Estimates for ideal, clean interfaces

Crystal & Method & Remark & Work of separation [J/m²] \\
\hline
Cmcm ScSi(010) on R-3m Bi4Se3(0001) & estimated r2SCAN+rVV10 & - & 1.2 \\
BaWO4(001) on top of orthorhombic SrZrO3(010) & estimated r2SCAN+rVV10 & - & 1.4 \\
Ni(001) on top of β-gallia-structured Al2O3(100) & estimated r2SCAN+rVV10 & this method failed a lab check: a work of adhesion's change between two substrates & 0.9 \\
Zr(0001) on top of SnWO4(010) & estimated r2SCAN+rVV10 & this method failed a lab check: work of separation & 2.1 \\